Surrogate-model predictions

{"compound": "HfZrO4", "space_group": "Pc", "system": "nearest-neighbour configuration of the Na_Zr substitutional defect and a single Al atom replacing Zr, an ordered alloy", "method": "estimated HSE06", "remark": "shallow levels aren't counted", "transition level above valence band (0/-1) [eV]": 1.06}